Machine-learning estimates, not calculations

{"compound": "I-42d CdGeAs2(110) on a P-3m1 SrMg2N2(10-11) substrate", "method": "surrogate r2SCAN+rVV10", "interface separation energy [J m⁻²]": 0.7}
{"compound": "R-3m MoB2(10-11) on a P63mc CdSe(11-20) substrate", "method": "surrogate r2SCAN+rVV10", "remark": "this method failed a lab check: work of separation", "interface separation energy [J m⁻²]": 1.7}